Rough figures, taken from calculations and perturbed at random.

For a film of SnSe(111) (Cmcm) on trigonal TiS₂(0001), the CBM of SnSe relative to TiS₂ expected from approximate r²SCAN+rVV10 with HSE06 band edges is 0.3 eV.
For a system consisting of a defect pair of a C interstitial and a substitutional Zn impurity in diamond cubic Si (Fd-3m) (remark: Zn_Si–C_i(+1) can rearrange into a lower defect; Zn_Si–C_i(+1) has rearranged away from the named sites; the host may rearrange around Zn_Si–C_i(+1); Zn_Si–C_i(0) can rearrange into a lower defect; Zn_Si–C_i(0) has rearranged away from the named sites; the host may rearrange around Zn_Si–C_i(0); Zn_Si–C_i can rearrange into a lower defect), the approximate DFT-r2SCAN (+/0) level relative to the valence band maximum is about -0.85 eV.
Applied to Mg replacing Ge or Si at the interface between Si₀.₅Ge₀.₅ and the Si(111) substrate (1.95×10¹⁴ per cm²) (remark: the alloy is an ordered stand-in), approximate DFT-HSE06 gives the ΔE for impurity transfer (bulk Si → bulk Si₀.₅Ge₀.₅) as -0.52 eV.
For a defect pair of Ga incorporated on the Mg sublattice and Ga incorporated on the Mg sublattice in B1 MgO, approximate DFT-HSE06 gives the metastable (+/0) level's depth below the conduction band minimum as 1.27 eV.
The table lists the approximate DFT-r2SCAN migration energy in the (0 0 1) plane for Na migration by the vacancy mechanism in BeO (P63mc, wurtzite, on Be's site, paired with a vacancy of Be, charge -3) (remark: The guest and the vacancy have formal charges of one sign, so they may repel, and be kept together only by the definition) as about 1.55 eV.
Evaluating the E_bind for neutral pair from neutral constituents (positive if bound) for a defect pair of Sn incorporated on the Ge sublattice and B incorporated on the Si sublattice in zinc-blende Si₀.₅Ge₀.₅ (an ordered alloy) (remark: B_Si–Sn_Ge(-1) can rearrange into a lower defect; B_Si(-1) can rearrange into a lower defect; Sn_Ge(0) can rearrange into a lower defect) with approximate DFT-HSE06 gives 0.61 eV.
